# Neural-network predictions for materials that may not exist

| Crystal | Symmetry | Functional | Result |
|---|---|---|---|
| ZrInN | P3m1 | ML-r2SCAN | direction-averaged coefficient of linear thermal expansion (CLTE) at 300 K 11 ppm/K |
| CrAlSc2Ge2C | I4/mmm | ML-r²SCAN, quasi-harmonic to first order | mean linear thermal expansion coefficient at 300 K from r2SCAN 10 ppm/K |
| V4GeSi7 | I212121 | ML-r2SCAN | direction-averaged coefficient of linear thermal expansion (CLTE) at 300 K 9 ppm/K |
| Sr3Ga2N4 | Pnna | ML-r2SCAN | direction-averaged coefficient of linear thermal expansion (CLTE) at 300 K 10 ppm/K |
| CsYBe9SiGe3S19 | C2/c | ML-r²SCAN+rVV10, quasi-harmonic to first order | mean linear thermal expansion coefficient at 300 K from r2SCAN 9 ppm/K |
| TlHg11 | P6/mmm | ML-r²SCAN, quasi-harmonic to first order | mean linear thermal expansion coefficient at 300 K from r2SCAN 28 ppm/K |
| Zr4GeSi7 | I212121 | ML-r2SCAN | direction-averaged coefficient of linear thermal expansion (CLTE) at 300 K 10 ppm/K |
| Ta2Ba2O7 | C2/m | ML-r2SCAN | direction-averaged coefficient of linear thermal expansion (CLTE) at 300 K 4 ppm/K |
| Fe9Mg3Gd2Te2O23 | P-1 | ML-r²SCAN+U | direction-averaged coefficient of linear thermal expansion (CLTE) at 300 K 8 ppm/K |
| Cu2La6C | P21/c | ML-r²SCAN, quasi-harmonic to first order | mean linear thermal expansion coefficient at 300 K from r2SCAN 11 ppm/K |
| LiSiC2 | I41/amd | ML-r2SCAN | direction-averaged coefficient of linear thermal expansion (CLTE) at 300 K 12 ppm/K |
| ZnCu2GeO4 | P21/m | ML-r2SCAN | direction-averaged coefficient of linear thermal expansion (CLTE) at 300 K 7 ppm/K |